{"formula": "Ga₃Ba₂O₁₀", "sg": "P4₂/mnm", "xc": "ML-DFT (PBEsol)", "bulk modulus [GPa]": 94}
{"formula": "Al₂La₄CsSi₈", "sg": "P3̄m1", "xc": "ML-r2SCAN meta-GGA", "bulk modulus [GPa]": 64}
{"formula": "Mg₂Zn₆Ge₇Ru₁₃", "sg": "P4/nmm", "xc": "ML-r2SCAN meta-GGA", "bulk modulus [GPa]": 195}
{"formula": "W₂IrBa₄AgO₁₂", "sg": "P4/mmm", "xc": "ML-r2SCAN+U", "bulk modulus [GPa]": 139}
{"formula": "Ta₃YO₉", "sg": "C222₁", "xc": "ML-r2SCAN meta-GGA", "bulk modulus [GPa]": 171}
{"formula": "SnPbF₆", "sg": "R3̄m", "xc": "ML-r2SCAN+rVV10", "bulk modulus [GPa]": 60}
{"formula": "Ag₂₄Ge₇Se", "sg": "Imm2", "xc": "ML-DFT (PBEsol)", "bulk modulus [GPa]": 105}
{"formula": "Ga₃NbB₂", "sg": "P2/c", "xc": "ML-r2SCAN meta-GGA", "bulk modulus [GPa]": 131}
{"formula": "HfTh₆ZrO₁₆", "sg": "Pmc2₁", "xc": "ML-r2SCAN meta-GGA", "bulk modulus [GPa]": 184}
{"formula": "Ca₄PoTe₃", "sg": "C2/c", "xc": "ML-r2SCAN meta-GGA", "bulk modulus [GPa]": 37.8}
{"formula": "GaPtRuGe", "sg": "F4̄3m", "xc": "ML-r2SCAN meta-GGA", "bulk modulus [GPa]": 193}
{"formula": "Sr3Ni2O6", "sg": "P1", "xc": "ML-r2SCAN+U", "bulk modulus [GPa]": 113}
{"formula": "NbHf₃C₄", "sg": "Cmcm", "xc": "ML-r2SCAN meta-GGA", "bulk modulus [GPa]": 268}
{"formula": "La6Ga3Ge17Ru6Pt12", "sg": "Amm2", "xc": "ML-r2SCAN meta-GGA", "bulk modulus [GPa]": 147}
{"formula": "NaGaHf2N4", "sg": "I-4", "xc": "ML-r2SCAN meta-GGA", "bulk modulus [GPa]": 131}
{"formula": "K₂Te₂O₇", "sg": "Imma", "xc": "ML-r2SCAN meta-GGA", "bulk modulus [GPa]": 107}